formula & space group & system & theory & ionisation energy [eV] \\
\hline
K$_{4}$Ga$_{2}$O$_{5}$(010) surface & C2/c, monoclinic & from the bulk band edges & ML-r²SCAN+U & 3.64 \\